Estimated by a model fitted to DFT

Crystal & Functional & Remark & Work of separation [J/m²] \\
\hline
tetragonal FePt(101)/antiperovskite Na₃OCl(110) interface & ML-estimated r2SCAN+rVV10 & this method failed a lab check: work of separation & 0.58 \\